Surrogate-model predictions

Q: What does estimated HSE06 hybrid DFT give for an O dopant on a Se site paired with a Be interstitial defect in sphalerite zinc selenide?
A: The pairing energy (positive = bound) for O_{Se}× + Be_{i}•• → (O_{Se}–Be_{i})•• is 0.47 eV.

Task: estimate the estimated HSE06 hybrid DFT result for substitutional Ni paired with a Mn interstitial defect in diamond cubic silicon [Fd-3m] (remark: shallow levels aren't counted).
Answer: (0/1+) level relative to the valence band maximum 0.69 eV